Predictions of a model fitted to DFT (not calculations).

[ML-r2SCAN+rVV10 with HSE06 band edges] Cu2CdSnTeSe3 (space group Cm, monoclinic), cadmium-site lithium, at the allowed chemical potentials that minimize its formation energy (remark: further charges may be stable): ΔEf(q = 0) with the Fermi energy at the VBM = 0.53 eV
[ML-r2SCAN+rVV10 with HSE06 band edges] K4BaSb2 (space group R-3m, rhombohedral), native potassium interstitial, at the allowed chemical potentials that minimize its formation energy (remark: further charges may be stable): ΔEf(q = 0) with the Fermi energy at the VBM = 0.65 eV
[ML-r2SCAN with HSE06 band edges] Al2ZrO5 (space group Cmcm, orthorhombic), hydrogen interstitial, at the allowed chemical potentials that minimize its formation energy (remark: further charges may be stable): ΔEf(q = 0) with the Fermi energy at the VBM = 2.73 eV
[ML-r2SCAN with HSE06 band edges] Zn4H10C7 (space group Imm2, orthorhombic), missing zinc atom, at the allowed chemical potentials that minimize its formation energy (remark: further charges may be stable): ΔEf(q = 0) with the Fermi energy at the VBM = 2.49 eV
[ML-r2SCAN with HSE06 band edges] CuBS2 (space group I-42d, tetragonal), copper-site magnesium, at the allowed chemical potentials that minimize its formation energy (remark: further charges may be stable): ΔEf(q = 0) with the Fermi energy at the VBM = 3.02 eV
[ML-r2SCAN with HSE06 band edges] ScAl3O6 (space group R-3), interstitial H, in the growth that favours it most (remark: further charges may be stable): ΔEf(q = 0) with the Fermi energy at the VBM = 3.63 eV
[ML-r2SCAN with HSE06 band edges] filled skutterudite ThFe4P12, phosphorus-site carbon, at the allowed chemical potentials that minimize its formation energy (remark: further charges may be stable): ΔEf(q = 0) with the Fermi energy at the VBM = 3.44 eV
[ML-r2SCAN with HSE06 band edges] ScTaO4 (space group Cmcm), interstitial O, in the growth that favours it most (remark: further charges may be stable): ΔEf(q = 0) with the Fermi energy at the VBM = 2.46 eV
[ML-r2SCAN with HSE06 band edges] Sr5Ti6InRh3O23 (space group P63mc, hexagonal), native oxygen interstitial, at the allowed chemical potentials that minimize its formation energy (remark: further charges may be stable): ΔEf(q = 0) with the Fermi energy at the VBM = 1.91 eV
[ML-r2SCAN+rVV10 with HSE06 band edges] BaMgSnS4 (space group P1), F on S's site, in the growth that favours it most (remark: further charges may be stable): ΔEf(q = 0) with the Fermi energy at the VBM = 1.75 eV
[ML-r2SCAN with HSE06 band edges] aluminum tetraoxycarbide (Al4CO4) (space group Cmc21, orthorhombic), native carbon interstitial, at the allowed chemical potentials that minimize its formation energy (remark: further charges may be stable): ΔEf(q = 0) with the Fermi energy at the VBM = 4.88 eV
[ML-r2SCAN with HSE06 band edges] AlIn3Ga2P6 (space group R3m, rhombohedral), missing aluminum atom, at the allowed chemical potentials that minimize its formation energy (remark: further charges may be stable): ΔEf(q = 0) with the Fermi energy at the VBM = 3.00 eV